Estimates, from a fitted model

Columns: ML-estimated Debye temperature Θ_D [K]; ML-estimated highest Γ-point phonon frequency [wavenumbers]; ML-estimated formation enthalpy [eV/atom]; ML-estimated bulk modulus [gigapascals]
O<sub>9</sub>Sr<sub>3</sub>Yb<sub>4</sub>: 382, 624, -3.53, 120
TeTiZr: 287, 256, -0.74, 86
ZrNi2Ir: 346, 240, -0.56, 203
CrGe2 (space group Pmmn): 456, 265, -0.04, 112
HfIrMo: 293, 270, -0.55, 237
Bi<sub>2</sub>CuTe: 148, 150, -0.12, 43.0
Bi<sub>2</sub>Li: 125, 192, -0.26, 37.8
AgGaLi<sub>2</sub>: 279, 374, -0.29, 51
SmY<sub>0.03</sub>Mg<sub>0.97</sub>Si: 362, 327, -0.63, 67
Rb2Sb: 134, 144, -0.53, 15.1
Ir<sub>0.77</sub>Rh<sub>0.23</sub> (space group No. 194): 419, 210, -0.01, 327
Gd<sub>3</sub>Pt<sub>7</sub>Sb<sub>4</sub>: 195, 192, -0.93, 139
As<sub>3</sub>NaSn<sub>3</sub>: 198, 238, -0.24, 35.1
LiSe<sub>2</sub>Sn: 218, 255, -0.80, 40.1
Ag<sub>3</sub>NbO<sub>6</sub>Zn<sub>2</sub>: 292, 716, -1.47, 121
LaFeCo<sub>0.03</sub>As<sub>0.97</sub>O<sub>0.85</sub>: 311, 446, -1.91, 88